Estimated by a model fitted to DFT

Calculations on tungsten hopping between interstitial positions in wurtzite gallium mononitride in P63mc, #186 (q = +1) with ML-estimated r2SCAN meta-GGA yield a migration barrier of 1.2 eV.
Calculations on the indium-magnesium pair (In_Zr–Mg_Zr) in monoclinic zirconium(IV) oxide in P21/c, #14 with ML-HSE06 hybrid DFT yield a binding energy (positive if they attract) (In_Zr(-1) + Mg_Zr(+1) → In_Zr–Mg_Zr(0)) of 0.82 eV.
Calculations on the sodium-copper pair (Na_Hf–Cu_i) in monoclinic hafnium(IV) oxide in P21/c, #14 with estimated HSE06 hybrid DFT (remark: shallow levels aren't counted) yield a transition level above valence band (+1/0) of 0.76 eV.
With ML-HSE06 hybrid DFT, we obtain for the tantalum-iron pair (Ta_Al–Fe_i) in α-aluminum(III) oxide a binding energy (positive if they attract) (Ta_Al(+2) + Fe_i(+2) → Ta_Al–Fe_i(+4)) of -1.4 eV.